beta-NbBiO<sub>4</sub>, O monovacancy, in the growth that favours it most | ML-r²SCAN with HSE06 band edges (remark: further charges may be stable) | midgap formation energy: 0.21 eV